VIr3 (P63/mmc), Ir and V on each other's sites, charge: 0
functional: ML-r2SCAN meta-GGA
formation energy of a close antisite pair: 2.0 eV

TbV (Pm-3m), V–Tb antisite pair, charge: 0
functional: ML-r2SCAN meta-GGA
formation energy of a close antisite pair: 1.7 eV

Ba3Sc2H14C14I2O9 (I4/mmm), O and Sc on each other's sites, charge: 0
functional: ML-r2SCAN meta-GGA
formation energy of a close antisite pair: 7.9 eV

Dy2Ge2O7 (P41212), Ge and Dy on each other's sites, charge: 0
functional: ML-r2SCAN meta-GGA
formation energy of a close antisite pair: 3.8 eV

Ca3HfTl5 (P6_3/mcm), Hf–Ca antisite pair, charge: 0
functional: ML-r2SCAN+rVV10
formation energy of a close antisite pair: 0.9 eV

Nb7Rh6 (R-3m), Nb–Rh antisite pair, charge: 0
functional: ML-r2SCAN meta-GGA
formation energy of a close antisite pair: 0.6 eV

BaSrCu9Mo2O18 (I4/mmm), Mo and Ba on each other's sites, charge: 0
functional: ML-r2SCAN+U
formation energy of a close antisite pair: 5.6 eV

Al3STe2 (P-3m1), Al–Te antisite pair, charge: 0
functional: ML-r2SCAN+rVV10
formation energy of a close antisite pair: 3.0 eV

Ge6Sr5Y6 (I4/mcm), Ge–Sr antisite pair, charge: 0
functional: ML-r2SCAN meta-GGA
formation energy of a close antisite pair: 3.2 eV

BInW3 (Pm-3m), In–W antisite pair, charge: 0
functional: ML-r2SCAN meta-GGA
formation energy of a close antisite pair: 2.3 eV

LiAlSi3O8 (P-1), Al and Si on each other's sites, charge: 0
functional: ML-r2SCAN meta-GGA
formation energy of a close antisite pair: 1.0 eV

BiIrO6Sc (Pnc2), Ir–Sc antisite pair, charge: 0
functional: ML-r2SCAN+U
formation energy of a close antisite pair: 0.9 eV